Estimates for ideal, clean interfaces

Compound & Functional & Remark & Ideal work of separation (W$_{sep}$) [J m⁻²] \\
\hline
SiC$_{2}$N$_{4}$(100) [Pn$\bar{3}$m]/LiZnN(100) [F$\bar{4}$3m] junction & ML-estimated r²SCAN+rVV10 & - & 1.1 \\
SmRh(110) [Pm$\bar{3}$m]/In$_{2}$Ge$_{2}$O$_{7}$(010) [C2/m] junction & ML-estimated r²SCAN+rVV10 & this method failed a lab check: work of separation & 2.8 \\
P63/mmc Be(0001) on Pbcn W2C(101) & ML-estimated r²SCAN+rVV10 & - & 3.9 \\
Rb₂PtCl₆(111) (Fm3̄m) grown on Sb₂TeSe₂(0001) (R3m) & ML-estimated r²SCAN+rVV10 & - & 0.3 \\
Rh(100) [Fm$\bar{3}$m]/HfB$_{12}$(100) [Fm$\bar{3}$m] junction & ML-estimated r²SCAN+rVV10 & - & 5.8 \\
Mo$_{2}$B(101) [I4/mcm]/Y$_{2}$O$_{3}$(110) [Ia$\bar{3}$] junction & ML-estimated r²SCAN+rVV10 & this method failed a lab check: work of separation & 2.4 \\
Pm-3m MgAu(100) on P4/mmm TiAlN2(110) [rock salt (100)] & ML-estimated r²SCAN+rVV10 & - & 1.3 \\
NdTe(100) [Fm$\bar{3}$m]/BaS(100) [Fm$\bar{3}$m] junction & ML-estimated r²SCAN+rVV10 & this method failed a lab check: work of separation & 0.9 \\
F-43m InAs(110) on Pnma NaMgF3(001) & ML-estimated r²SCAN+rVV10 & - & 0.4 \\
Pnnm PtGe2(110) on I4/mmm Bi2O2Se(101) & ML-estimated r²SCAN+rVV10 & this method failed a lab check: work of separation & 0.5 \\
Fd-3m NdMg2(111) on C2/m Ni3Sn4(100) & ML-estimated r²SCAN+rVV10 & - & 2.9 \\
PrMg(110) [Pm$\bar{3}$m]/BN(110) [F$\bar{4}$3m] junction & ML-estimated r²SCAN+rVV10 & this method failed a lab check: work of separation & 1.5 \\